Output of a DFT surrogate for real and hypothetical materials (not first-principles results):

ML-r2SCAN gives the interface between CoAl and Si(111), with segregated Be an interfacial energy per unit area (γ_int) of 0.7 J m-2. ML-HSE06 gives rubidium niobium molybdenum oxide (RbNbMoO6) [Imma, orthorhombic] an estimated band gap of 3.5 eV. an ML model of the study of adsorption in HSE06 (starting from r2SCAN's structures) gives the (111) surface of Zr2CoGa6 [Fm-3m] a H adsorption energy (HSE06) of -0.3 eV. ML-r2SCAN+rVV10 gives amorphous BC:H (59 at.% B, 7 at.% C and 34 at.% H, 1.911 g/cc) (remark: a learned potential made the glass) a formation energy E_f of 0.1 eV/atom. ML-r2SCAN predicts that the Y-Co-Sn compound Y4Co2Sn5 [C2/m, monoclinic] has a plasma frequency of 2.0 eV. ML-r2SCAN+rVV10 gives the Mg-Sc-Ti compound Mg15Sc4Ti6 [P4_2/mcm, tetragonal] an estimated band gap of 0.0 eV. ML-r2SCAN with HSE06 band edges predicts that Hf5Ge3 on AlN(10-10) (remark: this method failed a lab check) has a barrier height Φ_Bn of 2.4 eV. ML-HSE06 with spin–orbit coupling predicts that a ZnxCd1−xSe (x = 0.4375)/Hg0.3125Cd0.6875S0.875Se0.125 heterostructure, strained to Ge (110) (remark: this method failed a lab check) has a conduction band step from Zn0.4375Cd0.5625Se to Hg0.3125Cd0.6875S0.875Se0.125 of -0.6 eV. ML-HSE06 predicts that C7H18N2O6 (10-1) [P2_1, monoclinic] (from the bulk band edges) has an IP of 6.7 eV. ML-r2SCAN+U predicts that calcium cobalt scandium oxide (Ca12Co7ScO24) [P2, monoclinic] has a ΔE_f of -2.5 eV/atom. ML-r2SCAN+rVV10 gives a PtSn2(110)/ZnTe(110) stack (remark: this method failed a lab check) an ideal work of separation of 0.6 J m-2. ML-r2SCAN predicts that amorphous SiO2/HfO2 with an oxide layer of 50% Ce and 50% Po (remark: a learned potential made the glass; this method failed a lab check; the HfO2 is largely crystalline) has a change in threshold voltage of -0.71 V.